A fitted model's guesses for known or invented materials (not calculations).

Rh2PbCs2O6 (C2/m); ML-HSE; predicted direct band gap with SOC: 2.6 eV
Al2HfSe5 (Cmcm); ML-r2SCAN+rVV10; predicted direct band gap with SOC: 1.4 eV
SnCu2SrGeTe4 (Cm); ML-GW (G₀W₀@HSE06); predicted direct band gap with SOC: 0.8 eV
GaInTe3 (Cc); ML-r2SCAN+rVV10; predicted direct band gap with SOC: 0.9 eV